(100)-oriented orthorhombic Bi2PtO5 surface (space group Cmc21)
functional: ML-r2SCAN
occupied surface-state energy relative to the VBM: 0.249 eV

Ba2NbAs3 (space group C2/c), (001) surface
functional: ML-r2SCAN
occupied surface-state energy relative to the VBM: 0.171 eV

(021)-oriented monoclinic Ca2Nb2O7 surface (space group C2/m)
functional: ML-r2SCAN
occupied surface-state energy relative to the VBM: 0.65 eV

(10-1)-oriented monoclinic Li2Cu2SO6 surface (space group C2/m)
functional: ML-r2SCAN
occupied surface-state energy relative to the VBM: 0.274 eV

Ca10(PO4)6S (space group P-3), (01-11) surface
functional: ML-r2SCAN
occupied surface-state energy relative to the VBM: 0.332 eV

(110)-oriented cubic ZnF2 surface (space group Fm-3m)
functional: ML-r2SCAN
occupied surface-state energy relative to the VBM: 0.431 eV

(10-10)-oriented rhombohedral BaSc2B2O7 surface (space group R32)
functional: ML-r2SCAN
occupied surface-state energy relative to the VBM: 0.465 eV

CaS (space group F-43m), (110) surface
functional: ML-r2SCAN
occupied surface-state energy relative to the VBM: 0.242 eV

Al2BiAs (space group I-42d), (101) surface
functional: ML-r2SCAN+rVV10
occupied surface-state energy relative to the VBM: 0.55 eV

Ca2GeO4 (space group Pbam), (110) surface
functional: ML-r2SCAN
occupied surface-state energy relative to the VBM: 0.299 eV

Fe2SiO4 (space group Fddd), (010) surface
functional: ML-r2SCAN+U
occupied surface-state energy relative to the VBM: 0.209 eV

(31-42)-oriented rhombohedral Sr7Ti(LaO3)6 surface (space group R-3)
functional: ML-r2SCAN
occupied surface-state energy relative to the VBM: 0.428 eV

BaCrF6 (space group C2/m), (11-1) surface
functional: ML-r2SCAN+U
occupied surface-state energy relative to the VBM: 0.250 eV

(101)-oriented monoclinic MnTiO4 surface (space group P21/m)
functional: ML-r2SCAN+rVV10
occupied surface-state energy relative to the VBM: 0.329 eV

Ba4Zr3O10 (space group Cmce), (100) surface
functional: ML-r2SCAN
occupied surface-state energy relative to the VBM: 0.540 eV

(001)-oriented Wadsley–Roth Nb12WO33 surface
functional: ML-r2SCAN
occupied surface-state energy relative to the VBM: 1.06 eV